Estimates, from a fitted model

# ML-estimated lattice constant c [Å]; ML-estimated highest zone-centre phonon frequency [cm⁻¹]; ML-estimated thermal conductivity [W/m·K]
Li₄NbSe₄ (lithium niobium selenide) (I-42m, No. 121) | 9.01, 400, 1.98
intermetallic GdTa₄Sn₆ (I-42m, No. 121) | 10.51, 240, 7.4
AuPtGe3 (I4mm) | 12.12, 230, 21.2
MnFe₂P₂ (manganese iron phosphide) (I4/mmm, No. 139) | 6.01, 460, 5.5
La₂B₃Co₇ (P6/mmm, No. 191) | 8.50, 540, 10.4
intermetallic La₀.₈Er₀.₂ (R-3m, No. 166) | 21.22, 130, 9.8
Mn4Si8Yb (I4/mmm) | 9.59, 470, 5.7
LuTa₃B₂ (lutetium tantalum boride) (P6/mmm, No. 191) | 4.373, 550, 34.2
CeTeMg (P-62m, No. 189) | 6.86, 220, 3.56
LiTlO₂ (lithium thallium oxide) (R-3m, No. 166) | 15.21, 530, 3.49
SmLiSe2 (I41md) | 14.91, 240, 1.87
Ge4Rh (R-3m) | 11.88, 260, 12.2
intermetallic PtSn₄Ru (I4/mcm, No. 140) | 9.21, 210, 19.7
Zn₀.₉₉Co₀.₀₁Ga₂S₄ (zinc cobalt gallium sulfide) (I-4, No. 82) | 10.31, 360, 4.72
MgSnAs₂ (magnesium tin arsenide) (I-42d, No. 122) | 12.12, 300, 5.5
Cu₂MnSnO₄ (copper manganese tin oxide) (I-42m, No. 121) | 10.07, 640, 4.07
CeAuAl4Si2 (R-3m) | 23.79, 400, 18.5
TmMnSbO (P4/nmm) | 9.97, 420, 3.12
Na2ZnO2 (I4/mmm) | 9.13, 590, 4.46
BaCdSbH (P4/nmm, No. 129) | 8.17, 870, 1.80
ZnIrBrO₂ (I4/mmm, No. 139) | 12.65, 670, 4.05
SrSi₁₈C₁₄O₄₀ (P-6m2, No. 187) | 8.45, 1600, 6.5
Cu7.21DyGa4.79 (I4/mmm) | 7.65, 280, 28.7
Ba₀.₉₉Sr₀.₀₁YFeCuO₄.₉₅ (P4mm, No. 99) | 7.85, 650, 4.34